Approximate values: calculated results with some random noise added.

The approximate dielectric-dependent hybrid+SOC data give the conduction band discontinuity ΔEc (positive if higher in β-Ga2O3) for β-Al0.75In0.5Ga0.75O3/β-Ga2O3 on β-Ga2O3(010) as about 0.12 eV.
This section concerns MgS0.9375Te0.0625/ZnS0.625Se0.375 on GaAs(001), whose conduction band discontinuity ΔEc (positive if higher in ZnS0.625Se0.375) in approximate HSE06+SOC is about -0.35 eV.
Question: For the interface of InGaP (In content 31.25%) with Ge, strained to In0.3125Ga0.6875P (110) (remark: this method failed a lab check: barrier for electrons), what is the conduction band discontinuity ΔEc (positive if higher in Ge) in approximate HSE06+SOC? Answer: about -0.65 eV.
For the conduction band discontinuity ΔEc (positive if higher in Zn0.0625Cd0.9375Se) of the interface of ZnTe with ZnCdSe (Zn content 6.25%), strained to ZnTe (001), approximate HSE06+SOC yields about -1.3 eV.
This section concerns the interface of ZnCdS (Zn content 62.5%) with Zn0.875Mg0.125S0.5Se0.5, strained to Zn0.625Cd0.375S (001), whose conduction band discontinuity ΔEc (positive if higher in Zn0.875Mg0.125S0.5Se0.5) in approximate HSE06+SOC is about 0.54 eV.
We consider the interface of AlGaN (Al content 81.25%) with InGaN (In content 18.75%), strained to GaN (0001), for which the approximate HSE06+SOC conduction band discontinuity ΔEc (positive if higher in In0.1875Ga0.8125N) is -1.59 eV.
The approximate HSE06+SOC data give the conduction band discontinuity ΔEc (positive if higher in InAs) for In0.6875Ga0.3125As/InAs on InAs(001) as about -0.3 eV.
We report the approximate HSE06+SOC conduction band discontinuity ΔEc (positive if higher in InAs0.6875P0.3125) for In0.625Al0.375P0.375Sb0.625/InAs0.6875P0.3125 on InAs(110) as -1.04 eV.
For the conduction band discontinuity ΔEc (positive if higher in In0.4375Ga0.5625As0.8125Sb0.1875) of In0.5625Al0.4375As/In0.4375Ga0.5625As0.8125Sb0.1875 on InP(001), approximate HSE06+SOC yields about -0.31 eV.
We report the approximate HSE06+SOC conduction band discontinuity ΔEc (positive if higher in Ge) for the interface of Si0.71875Ge0.21875Sn0.0625 with Ge, strained to Ge (001) as 0.67 eV.
System: the interface of SiGe (Ge content 34.375%) with Si, strained to Si0.75Ge0.25 (110); functional: approximate HSE06+SOC; conduction band discontinuity ΔEc (positive if higher in Si): about 0.30 eV.
